Estimated by a model fitted to DFT

[ML-HSE06] corundum (Al2O3), Cu at an interstitial site in the first coordination shell of a vacancy left by a missing O atom (remark: shallow levels aren't counted): -1/-3 thermodynamic level (from VBM) = 8.02 eV
[estimated HSE06] HfO2 (space group Pca21), Lu atom occupying a Hf site paired with Mn at a Hf site (remark: shallow levels aren't counted): (-3/-4) level measured from the valence band maximum = 5.07 eV